Neural-network predictions for materials that may not exist (not first-principles results):

ML-r2SCAN+rVV10 predicts that the (10-11) surface of Y-Mg-Zr compound Y2Mg6Zr (space group P6/mmm, hexagonal) has a work function φ of 3.57 eV.

ML-r2SCAN+rVV10 gives Sr0.81Zr0.11O0.08 glass (mass density 2.383 g cm⁻³) (remark: a learned potential made the glass) a Young's modulus (Y) of 26.8 GPa.